Rough figures, taken from calculations and perturbed at random.

The approximate r2SCAN functional places the E(Ge site, bulk Si0.5Ge0.5) − E(main interface site) for a substitutional N impurity (Ge or Si site) at the Si0.5Ge0.5-on-Si(110) interface (1.19×10¹⁴/cm²) (remark: another sort of site lies lower; the alloy is an ordered stand-in) at 0.0 eV.
If approximate r2SCAN is used for substitutional Mg on the Al, Ga or In site at the In0.5Al0.5P/In0.5Ga0.5P(001) heterointerface (1.55×10¹⁴/cm²), the resulting energy difference ΔE (Ga site in the 2nd In0.5Ga0.5P atomic plane minus main interfacial site) is 0.01 eV.
Approximate HSE06 puts the energy difference ΔE (Ge site in the 2nd Si0.75Ge0.25 atomic plane minus main interfacial site) for Be in place of Ge or Si at the interface of Si0.75Ge0.25 on Si(110) (1.19×10¹⁴ per cm²) (remark: the alloy is an ordered stand-in) at about 0.03 eV.
This section concerns a substitutional Tl impurity (Ge or Si site) at the Si0.5Ge0.5-on-Si(110) interface (1.19×10¹⁴/cm²) (remark: the alloy is an ordered stand-in), whose relative energy E_rel at the silicon site in the 1st atomic plane of Si0.5Ge0.5 (main interface site taken as zero) in approximate r2SCAN is about -0.01 eV.
System: C in place of Ge or Si at the interface of Si0.5Ge0.5 on Ge(001) (1.55×10¹⁴ per cm²) (remark: the alloy is an ordered stand-in); functional: approximate HSE06; energy difference ΔE (Ge site in the 2nd Si0.5Ge0.5 atomic plane minus main interfacial site): about 0.02 eV.
Result for Pb in place of Ge or Si at the interface of Ge on Si(110) (1.59×10¹⁴ per cm²), approximate r2SCAN level, energy on the substitutional site in the interior of Ge relative to the main interface site: 0.01 eV.
According to approximate HSE06, the interstitial site energy in the bulk-like region of Ge, referenced to the main interfacial site for Na as an interstitial at the interface of Ge on Si(110) (1.59×10¹⁴ per cm²) equals about 0.02 eV.
Going by approximate r2SCAN, the energy to move the dopant from the main interface site to the Ga site in the third atomic layer of GaN for Zn replacing Al or Ga at the interface of AlN grown on GaN(0001) (2.85×10¹⁴/cm²) should be about 0.02 eV.
In approximate r2SCAN, the energy difference ΔE (Ga site in the 2nd GaAs atomic plane minus main interfacial site) associated with In in place of Al or Ga at the interface of Al0.5Ga0.5As on GaAs(001) (1.56×10¹⁴ per cm²) is 0.0 eV.
Method: approximate HSE06; property: E(N site, bulk GaN) − E(main interface site); structure: Bi in place of N at the interface of Al0.25Ga0.75N on GaN(0001) (2.85×10¹⁴ per cm²); value: about 0.00 eV.
In the approximate HSE06 description of a substitutional In impurity (Ge or Si site) at the Si0.5Ge0.5-on-Si(111) interface (1.95×10¹⁴/cm²) (remark: the alloy is an ordered stand-in), the energy difference ΔE (Ge site in the 2nd Si0.5Ge0.5 atomic plane minus main interfacial site) is 0.01 eV.
The energy on the substitutional site in the interior of Ge relative to the main interface site for sulfur occupying the germanium site at the interface of GaAs grown on (001)-oriented germanium (1.55×10¹⁴/cm²), according to approximate r2SCAN, is about 0.60 eV.
In approximate HSE06, the E(As site, bulk GaAs) − E(main interface site) associated with N in place of As at the interface of Al0.25Ga0.75As on GaAs(001) (1.56×10¹⁴ per cm²) is about 0.36 eV.
Our approximate r2SCAN estimate of the relative energy for Ga-site substitution in the fourth In0.5Ga0.5P atomic layer (main interface site = 0) for Mg in place of Al, Ga or In at the interface of In0.5Al0.5P on In0.5Ga0.5P(001) (1.55×10¹⁴ per cm²) is about 0.0 eV.
Using approximate r2SCAN, we find that the E(Ga site, bulk Al0.25Ga0.75As) − E(main interface site) for B replacing Al or Ga at the interface of Al0.25Ga0.75As grown on GaAs(001) (1.56×10¹⁴/cm²) is about 0.00 eV.
